ML estimates for known or invented materials.

ML-r2SCAN+rVV10 with HSE06 band edges predicts that O vacancy in PbAl2Sb2O7 in R32 (in the growth that favours it most) (remark: further charges may be stable) has a formation energy (E_F = E_g/2) of 2.27 eV.
ML-r²SCAN gives Sr2Bi7Pd3Rh9 in Pc an estimated E_g of 0.00 eV.